# Surrogate-model predictions for materials that may not exist (not first-principles results)

Y2PdZn (P4/mmm) / ML-r2SCAN / solar energy absorption of an opaque layer: 41.1 %
TiCeO3Br (No. 12) / ML-r²SCAN+U shifted to the HSE06 gap / direct optical absorption onset E_onset at 1 μm⁻¹: 2.79 eV